Estimates from a network trained on simulations for real and hypothetical materials (not first-principles results):

When Nb3Al5Cu12AgRu3 (F-43m) is calculated with ML-DFT (r2SCAN), the spin polarization of the current is 4 %. We ran ML-DFT (r2SCAN) on Sr2RhNi3Ge4 (P-4m2) and found that its spin polarization of the current is 10 %. When Sr6La4Y2MgCu3 (P4mm) is calculated with ML-DFT (r2SCAN), the spin polarization of the current is -4 %. We ran ML-DFT (r2SCAN) on Ba4CuGa3 (Pmm2) and found that its spin polarization of the current is -1 %. We ran ML-DFT (r2SCAN) on NbZnFe (Amm2) and found that its spin polarization of the current is 16 %. We ran ML-DFT (r2SCAN) on GdRh2F8 (I422) and found that its spin polarization of the current is 91 %. When YVRuW (P-3m1) is calculated with ML-DFT (r2SCAN), the spin polarization of the current is -4 %. We ran ML-DFT (r2SCAN) on ScV2Co4Si4 (Immm) and found that its spin polarization of the current is 4 %. When EuPt2F11 (Ibam) is calculated with ML-DFT (r2SCAN), the spin polarization of the current is 100 %. When BaBePuN3 (P21/m) is calculated with ML-DFT (r2SCAN), the spin polarization of the current is 100 %. We ran ML-DFT (r2SCAN) on Co2Cu (P-3m1) and found that its spin polarization of the current is 60 %. When Mn(O2)Cl4 (P-1) is calculated with ML-r²SCAN+rVV10, the spin polarization of the current is 95 %. We ran ML-DFT (r2SCAN) on BaMg2PtMn (P4/mmm) and found that its spin polarization of the current is 23 %. When Ni7Rh2Cu (P-1) is calculated with ML-DFT (r2SCAN), the spin polarization of the current is 50 %. When Ti2Co4Sc3 (C2/m) is calculated with ML-DFT (r2SCAN), the spin polarization of the current is 19 %. When TaCoP2 (Pnma) is calculated with ML-DFT (r2SCAN), the spin polarization of the current is 3 %. When Ti5RuSb3 (P63/mcm) is calculated with ML-DFT (r2SCAN), the spin polarization of the current is 0 %. We ran ML-DFT (r2SCAN) on PdRuGe2 (Cmmm) and found that its spin polarization of the current is 11 %. When PuPaIrPt8 (Pnma) is calculated with ML-DFT (r2SCAN), the spin polarization of the current is -18 %. When Fe2La3Sb3 (P6_3/mcm) is calculated with ML-r²SCAN+rVV10, the spin polarization of the current is 3 %. When InNiRuRh (Pmmm) is calculated with ML-DFT (r2SCAN), the spin polarization of the current is 11 %. When V12MnGa3 (Pmmm) is calculated with ML-DFT (r2SCAN), the spin polarization of the current is -14 %. We ran ML-DFT (r2SCAN) on MgTaV4 (F-43m) and found that its spin polarization of the current is -6 %. When MoCrLa (Pmma) is calculated with ML-DFT (r2SCAN), the spin polarization of the current is 4 %.